Surrogate-model predictions

[ML-predicted HSE06] 4H-SiC, Bi at a Si site next to Mo at a Si site: association energy for Bi_Si(+1) + Mo_Si(+2) → Bi_Si–Mo_Si(+3) = -0.77 eV
[ML-estimated HSE06] germanium, In occupying one Ge site in the first coordination shell of substitutional Zn on the Ge site (remark: shallow levels aren't counted): thermodynamic -1/-2 level above the valence band = 0.33 eV
[ML-HSE06] Si2N2O (Cmc21), Cd on Si's site next to Ta on Si's site: binding energy with pair and constituents neutral = 4.35 eV
[surrogate HSE06] monoclinic ZrO2 (P21/c), V_O-C_i complex: binding energy with pair and constituents neutral = 3.68 eV
[surrogate HSE06] polar orthorhombic HfO2, Ba on Hf's site next to Be on Hf's site: charge-neutral pair binding energy = 1.26 eV
[surrogate HSE06] h-BN (P63/mmc), niobium replacing a boron atom next to tin substituting for boron (remark: shallow levels aren't counted): transition level for +1/0 relative to the VBM = 3.12 eV
[ML-HSE06] SiGe, ordered as zinc blende (the real alloy is random), nearest-neighbour pair of a single Be atom replacing Si and Sb substituting for Si: fixed-charge binding energy for Be_Si(-2) + Sb_Si(+1) → Be_Si–Sb_Si(-1) = 0.61 eV
[ML-HSE06] HfSiO4, N atom at an interstitial site with charge -1, zircon-type: rate-limiting migration barrier = 1.35 eV
[estimated HSE06 hybrid DFT] β-silicon nitride, pair made of oxygen substituting for nitrogen and an interstitial vanadium atom: binding energy (positive if they attract) (O_N(-1) + vanadium_i(-1) → O_N–vanadium_i(-2)) = 2.08 eV
[ML-estimated HSE06] α-quartz SiO2, Fe_i interstitial beside a Cu_i interstitial: charge-conserving binding energy for Cu_i(+2) + Fe_i(+2) → Cu_i–Fe_i(+4) = -2.57 eV
[ML-estimated HSE06] wurtzite ZnO, C occupying one O site paired with substitutional Be on the Zn site at nearest-neighbour distance (remark: shallow levels aren't counted): energy of the +4/+2 transition above the valence band top = 0.68 eV
[ML-HSE06] HfZrO4 (Pc), La_Zr-V_Hf pair, an ordered alloy (remark: shallow levels aren't counted): energy of the +1/0 transition above the valence band top = 0.79 eV